Estimates, from a fitted model

Columns: ML-estimated room-temperature thermal conductivity [W/(m K)]; ML-estimated bulk modulus [GPa]
Si0.03C0.97 | 758, 383
Rb0.04Ag0.96NbO3 | 2.03, 160
Y0.25Tb0.75Sb | 11.4, 63
Mn12As7Br2 | 2.35, 58
InClO | 6.3, 37.2
BiCuOCl2 | 0.79, 51
Mg2Ge0.73Si0.27 | 3.90, 54
PrNdSe2 | 17.8, 68
Ba6Hf4Cu5S21Sn2 | 0.65, 55
CoTi4GdKO11 | 2.02, 163
Ca1.004Mg0.982Mn0.003Zn0.0088Fe0.0022C2O6 | 5.6, 98
InTl2Al3O7 | 2.14, 82
Cs15Mn2Ga9Te23 | 0.66, 16.3
BaFe11Ti | 10.9, 105
CuCeP | 2.88, 89
Ge0.7Sn0.3 | 7.8, 65